# Learned estimates of DFT results for possibly hypothetical materials (not simulated directly)

| compound | space group | theory | conduction spin splitting coefficient α [eV Å] |
|---|---|---|---|
| RbPaH₂Cl₈ | P1̄ | ML-r2SCAN + SOC | 0.0000 |
| K₃SrHg₆Pb₅Br₂₇ | P2₁/c | ML-r2SCAN + SOC | 0.0000 |
| Sr₂SbAsS₅ | P2₁ | ML-r2SCAN + SOC | 0.1859 |
| Rb₂LiSbBr₆ | R3̄ | ML-r2SCAN + SOC | 0.0000 |
| barium manganese lead sulfide Ba₃Mn₂Pb₁₅S₂₀ | C2/m | ML-r2SCAN + SOC | 0.0000 |
| Sb2TeSe2S3 | P63/m | ML-r2SCAN + SOC | 0.0000 |
| cesium potassium cadmium bromide Cs₃KCd₂Br₈ | P3̄m1 | ML-r2SCAN + SOC | 0.0000 |
| La₆Mg₁₂ZrC₂N₁₈ | Fmm2 | ML-r2SCAN + SOC | 0.0692 |
| IrH6I2 | C2/m | ML-r2SCAN + SOC | 0.0000 |
| Ag₃Bi₂Pb₃C₂Cl₃O₉ | C2/c | ML-r2SCAN + SOC | 0.0000 |
| In2UO6 | P42/mnm | ML-r2SCAN + SOC | 0.0000 |
| Hf(HAlO₃)₂ | P3̄m1 | ML-r2SCAN + SOC | 0.0000 |
| Cr₂SO₄ | P2₁/c | ML-r2SCAN + SOC | 0.0000 |
| potassium rubidium indium oxide KRbIn₁₀O₁₆ | P3̄ | ML-r2SCAN + SOC | 0.0000 |
| C₁₂H₁₄Ir₂O₂S₂ | P1̄ | ML-r2SCAN + SOC | 0.0000 |
| palladium zirconium sulfide Pd₂ZrS₆ | P3̄1m | ML-r2SCAN + SOC | 0.0000 |
| KHg(CN)₂Br | Cmcm | ML-r2SCAN + SOC | 0.0000 |
| KCa3Bi2F18 | C2 | ML-r2SCAN + SOC | 0.0662 |
| yttrium zinc neptunium oxide YZnNpO₆ | P3̄1c | ML-r2SCAN + SOC | 0.0000 |
| Cs2LaTa6O3Br15 | P-31c | ML-r2SCAN + SOC | 0.0000 |
| C15H10BrFO2S | P-1 | ML-r2SCAN + SOC | 0.0000 |
| cesium indium aluminum bromide CsInAl₂Br₈ | R3̄ | ML-r2SCAN + SOC | 0.0000 |
| Cs₂Sn(PO₄)₂ | I4₁/amd | ML-r2SCAN + SOC | 0.0000 |
| LaMoBO₆ | P2₁/c | ML-r2SCAN + SOC | 0.0000 |